Within ML-r2SCAN, Dy2NiSi6 in Cmce, no. 64 is found to have a G-modulus of 87 GPa.
Within ML-r2SCAN, Al2Au6N10NaTa in R3m, no. 160 is found to have a G-modulus of 44 GPa.
Bi9O24Rb23 in Cm, no. 8 was studied in ML-r2SCAN+rVV10, where its G-modulus equals 12 GPa.
Gd3GeLaMn4Si3 in Pnma, no. 62 was studied in ML-r2SCAN, where its G-modulus equals 54 GPa.
Within ML-r2SCAN+rVV10, ZnAlSnSb3 in P3m1 is found to have a G-modulus of 25 GPa.
Within ML-r2SCAN, CuGaNiTcTi2 in P3m1, no. 156 is found to have a G-modulus of 74 GPa.
AlCl12GdHfRb2 in P1, no. 1 was studied in ML-r2SCAN+rVV10, where its G-modulus equals 8 GPa.
Within ML-LDA, Al2Co2CrFe6MnSi4 in P6_3mc, no. 186 is found to have a G-modulus of 121 GPa.
Within ML-r2SCAN, CaNaO8TlY4 in R3m, no. 160 is found to have a G-modulus of 50 GPa.
CuPd2Se3 in P-3m1 was studied in ML-r2SCAN+rVV10, where its G-modulus equals 26 GPa.
In4ScTi2 in P-4m2, no. 115 was studied in ML-r2SCAN, where its G-modulus equals 48 GPa.
Co2RuAl in Fm-3m was studied in ML-r2SCAN, where its G-modulus equals 98 GPa.
Within ML-r2SCAN, C2O6Ti in P1, no. 1 is found to have a G-modulus of 24 GPa.
Ca6La5Mg5Sc2Zr6 in Pm, no. 6 was studied in ML-r2SCAN, where its G-modulus equals 20 GPa.
Within ML-r2SCAN, Hf8Ni4Pd in Imma, no. 74 is found to have a G-modulus of 49 GPa.
Within ML-r2SCAN, Y16Pt7Ge8 in P1 is found to have a G-modulus of 39 GPa.